# Properties predicted by machine learning for real and hypothetical materials

At the ML model of a dielectric-dependent hybrid + spin-orbit coupling level, β-Ga2O3/β-Al1.5In0.5O3 on β-AlGaO3(−201) (remark: this method failed a lab check) shows an Ev(β-Ga2O3) - Ev(β-Al1.5In0.5O3) of -0.01 eV.
At the ML-r2SCAN meta-GGA level, PdV/a-ZrO2 (remark: a learned potential made the glass) shows a work of separation W_sep without relaxation of 2.41 J/m^2.
At the ML-r²SCAN+rVV10 level, bilayer GeCl2 (remark: this method failed a lab check) shows a W_sep of 0.208 J/m^2.
At the ML-r2SCAN meta-GGA level, a-Al35As13Se52 (remark: a learned potential made the glass) shows a static dielectric constant of 9.7.
At the ML-r²SCAN+rVV10 level, the lithium calcium rhodium hydride LiCaRhH6 (P-1) shows a formation enthalpy of -0.54 eV per atom.
At the ML-r2SCAN meta-GGA level, Al5In5Ni4Rh6 intermetallic (Cc) shows an estimated VBM–CBM gap of 0.00 eV.
At the ML-DD-RSH-CAM level, the hafnium self-interstitial (Hf_i) in hafnium oxysulfide (HfOS) (R3m) (remark: further charges may be stable) shows a (-/0) CTL above the VBM of 3.38 eV.
At the ML-r2SCAN meta-GGA level, the (011) facet of ZnRu5Al6 intermetallic (Immm) shows a specific surface energy of 2.35 J/m^2.
At the ML-r2SCAN meta-GGA level, gallium in copper at 400 K shows an intergranular segregation free energy of -0.23 eV.
According to ML-r²SCAN+U, Cs2NaMnF6 (I4/mmm) (at 300 K) has a phonon thermal conductivity of the isotopically pure crystal of 1.56 W/(m·K).
At the ML-r2SCAN meta-GGA level, Nb2CrFe intermetallic (P4/mmm) shows an unscreened plasma frequency of 4.99 eV.
According to ML-r²SCAN+rVV10 with HSE06 band edges, the orthorhombic bismuth vanadate (010)/orthorhombic iron diarsenide (101) interface, coincidence cell 2 has an Ev(BiVO4) - Ev(FeAs2) of -2.54 eV.
At the ML-r2SCAN meta-GGA level, a neutral vacant silicon site (Vac_Si) in Ti2SiB2 (P63/mmc) (Si-rich conditions) shows an E_f of 1.74 eV.
At the ML-r2SCAN meta-GGA level, the (0001) facet of titanium nickel silicide TiNi2Si (P63/mmc) shows an electron work function of 3.38 eV.
According to ML-HSE06 hybrid DFT, Na2UTiGa2GeO11 (P21/m) has an estimated VBM–CBM gap of 3.82 eV.
According to ML-HSE06 + spin-orbit coupling, the AlGaAs (6.25% Al)–SiGe (81.25% Ge) heterointerface on a (110) GaAs substrate (remark: this method failed a lab check) has an Ec(Si0.1875Ge0.8125) - Ec(Al0.0625Ga0.9375As) of -0.04 eV.
At the ML-HSE06 + spin-orbit coupling level, the InAlAs (50% In)–In0.875Al0.125As0.625P0.375 heterointerface on a (001) InP substrate (remark: this method failed a lab check) shows an Ec(In0.875Al0.125As0.625P0.375) - Ec(In0.5Al0.5As) of -0.35 eV.
According to ML-r²SCAN+rVV10, amorphous Hf79Ca21 oxide (remark: a learned potential made the glass) has an E_form of -3.68 eV per atom.
At the ML-HSE06 + spin-orbit coupling level, the InGaAs (68.75% In)–InAlSb (25% In) heterointerface on a (001) InP substrate (remark: this method failed a lab check) shows an Ec(In0.25Al0.75Sb) - Ec(In0.6875Ga0.3125As) of 0.94 eV.
According to ML-r²SCAN+rVV10, a neutral S vacancy in SnSi15S32 (I-4) (S-rich) has an E_f of 1.37 eV.
At the ML-HSE06 + spin-orbit coupling level, the gallium phosphide–AlAsP (25% P) heterointerface on a (001) GaAs substrate (remark: this method failed a lab check) shows an Ev(GaP) - Ev(AlAs0.75P0.25) of 0.38 eV.
At the ML-r²SCAN+U level, the strontium uranium oxide Sr2UO5 (C2/m) shows a formation enthalpy of -3.39 eV per atom.
According to ML-r2SCAN meta-GGA, amorphous Mg48In29Mo23 oxide (remark: a learned potential made the glass) has a static dielectric constant of 14.5.
At the ML-r2SCAN meta-GGA level, the (010) facet of cesium actinium fluoride CsAc2F7 (Cmmm) (from the bulk band edges) shows an IP of 7.51 eV.